Within ML-r²SCAN, platinum dissolved at low concentration in bcc niobium is found to have an enthalpy of solution from the pure element of -1.91 eV.

Within ML-r²SCAN, aluminum dissolved at low concentration in rhodium (Fm-3m, #225) is found to have an enthalpy of solution from the pure element of -2.01 eV.

Antimony dissolved at low concentration in iridium (Fm-3m, #225) was studied in ML-r²SCAN, where its enthalpy of solution from the pure element equals 1.31 eV.

Manganese dissolved at low concentration in fcc silver was studied in ML-r²SCAN, where its enthalpy of solution from the pure element equals 0.21 eV.

Within ML-r²SCAN, copper dissolved at low concentration in aluminum (P63/mmc, #194) is found to have an enthalpy of solution from the pure element of -0.01 eV.

Within ML-r2SCAN+rVV10, a dilute Co solute in C (R-3m) is found to have an enthalpy of solution from the pure element of 5.04 eV.

Within ML-r2SCAN+rVV10, a dilute Cu solute in Bi (R-3m) is found to have an enthalpy of solution from the pure element of 1.65 eV.